Q: What does ML-r²SCAN give for HfMgRhRu (space group No. 216)?
A: The predicted bandgap energy is 0.0 eV.

Task: estimate the ML-r²SCAN result for AlCuGaTe₄ (space group No. 82) (remark: without LO-TO splitting).
Answer: ω_max(Γ) 291 cm-1

Q: What does ML-r2SCAN+rVV10 give for Cs4NpY3S8 (space group P2)?
A: The effective hole mass is 7 m_e.

Task: estimate the ML-r2SCAN with HSE06 band edges result for a Hf₅Sn₃/Ga₂AsSb(110) Schottky contact (remark: this method failed a lab check).
Answer: electron barrier height 0.1 eV

Task: estimate the ML-r2SCAN, without spin-orbit coupling, over all directions result for LaLu₂NO₃ (space group No. 2).
Answer: effective mass of electrons 0.8 m_e

Q: What does ML-r2SCAN+rVV10 with HSE06 band edges give for a vacancy on the molybdenum sublattice (V_Mo) in Mo₃Se₈W (space group No. 187) (in the growth that favours it most) (remark: further charges may be stable)?
A: The defect formation energy at mid-gap is 3.4 eV.

Q: What does ML-HSE give for B₂Ba₂CaO₆ (space group No. 15)?
A: The predicted bandgap energy is 5.9 eV.

Q: What does ML-r²SCAN give for amorphous Al52C48 oxynitride with 41% N (remark: a learned potential made the glass)?
A: The static relative permittivity εr is 9.

Task: estimate the ML-r2SCAN+rVV10 with HSE06 band edges result for monolayer GaTe on Sn(100) (remark: this method failed a lab check).
Answer: electron barrier height 0.6 eV

Task: estimate the ML-r2SCAN+rVV10 result for ZnBe4Te5 (space group P21).
Answer: predicted bandgap energy 2.4 eV

Q: What does ML-r²SCAN give for ZnAgPd4Rh2 (space group Fm-3m)?
A: The bulk modulus B0 is 180 GPa.

Task: estimate the ML-r2SCAN with HSE06's shift result for amorphous S37Nb25Hf25Ta13 oxide (remark: a learned potential made the glass; this method failed a lab check).
Answer: predicted band gap energy by the Tauc method 4.4 eV

Task: estimate the ML-r²SCAN result for CHf₃P (space group No. 63).
Answer: plasma frequency ωp 3.4 eV

Q: What does ML-r²SCAN give for KBa3Mg10As8P (space group Pban)?
A: The effective mass of electrons is 0.5 m_e.

Q: What does ML-r2SCAN+rVV10 give for glassy Si₀.₅₉Al₀.₂₂La₀.₁₁B₀.₀₈O₁.₇₉ (remark: a learned potential made the glass)?
A: The tensile modulus is 69 GPa.

Q: What does ML-r²SCAN give for BiHf₂RuSc₂ (space group No. 20)?
A: The ΔEf is -0.5 eV/atom.

Task: estimate the ML-GGA-PBEsol result for Ta12CrAl5C6 (space group P-62m).
Answer: bulk modulus B0 209 GPa

Task: estimate the ML-r2SCAN+rVV10 with HSE06 band edges result for a film of B₁₃C₂(01-15) on SrNiF₆(11-20) (remark: this method failed a lab check).
Answer: electron barrier height 0.6 eV

Task: estimate the ML-r2SCAN+rVV10 on a learned potential's paths result for vacancy-mediated sulfur self-diffusion in Pd₃Rb₂S₄ (space group No. 70) (ion charge: -2, path: the easiest).
Answer: diffusion energy barrier 1.0 eV

Q: What does ML-r2SCAN+rVV10 give for antimony(01-15) grown on copper germanide (100) (remark: this method failed a lab check)?
A: The ideal work of separation (W_sep) is 1.1 J/m2.

Q: What does an ML model of a dielectric-dependent hybrid with spin–orbit coupling give for Sr0.5Pb0.5ZrO3/BiLuO3 on KTaO3(001) (remark: this method failed a lab check)?
A: The valence band lineup (Sr₀.₅Pb₀.₅ZrO₃ measured from BiLuO₃) is -0.1 eV.

Task: estimate the ML-r²SCAN result for the (110) surface of Fe₃Mg₂V (space group No. 65).
Answer: WF 3.6 eV

Q: What does ML-r2SCAN+rVV10 give for AsBa₁₂Sb₇ (space group No. 62) (at 300 K)?
A: The kL (no isotope scattering) is 0.5 W m-1 K-1.

Q: What does ML-r2SCAN+rVV10 give for glassy Ga₀.₅₂Te₀.₄₈ (remark: a learned potential made the glass)?
A: The tensile modulus is 41 GPa.

Q: What does ML-r²SCAN give for glassy silicon aluminum boron oxynitride (Al/(Si+Al+B) = 0.36, B/(Si+Al+B) = 0.06, N/(N+O) = 0.5) (remark: a learned potential made the glass)?
A: The static relative permittivity εr is 8.

Task: estimate the ML-r2SCAN+rVV10 result for monolayer PtTe2 on W(110).
Answer: ideal work of separation (unrelaxed) 2.0 J/m2

Task: estimate the ML-HSE06 with spin–orbit coupling result for Ga₀.₉₃₇₅In₀.₀₆₂₅Sb/In₀.₈₁₂₅Ga₀.₁₈₇₅As₀.₅Sb₀.₅ on a (001) In₀.₁₂₅Al₀.₈₇₅Sb substrate (remark: this method failed a lab check).
Answer: valence band lineup (In₀.₀₆₂₅Ga₀.₉₃₇₅Sb measured from In₀.₈₁₂₅Ga₀.₁₈₇₅As₀.₅Sb₀.₅) 0.3 eV

Q: What does ML-r²SCAN give for a neutral O vacancy in Bi2O2S (space group Pnnm) (O-rich)?
A: The formation enthalpy is 3.4 eV.

Task: estimate the ML-r2SCAN+rVV10 result for scandium(0001) deposited on pentatitanium trisilicide (10−10) (Mn5Si3 type) (remark: this method failed a lab check).
Answer: separation work 3.4 J/m2

Q: What does ML-r²SCAN give for BaGe₂Zr₂ (space group No. 129)?
A: The ρ(300 K) is 68 micro-ohm cm.

Task: estimate the ML-r²SCAN result for the (110) surface of Cl₂OPd₂ (space group No. 92).
Answer: surface energy γ 0.6 J/m2

Task: estimate the ML-r²SCAN result for the (0001) surface of CN₃Tc₆W₂ (space group No. 187).
Answer: surface energy γ 2.0 J/m2